Surrogate-model predictions for real and hypothetical materials.

C₁₀H₁₀MnN₈O₆ (No. 2) by ML-HSE06 => predicted VBM–CBM gap 2.84 eV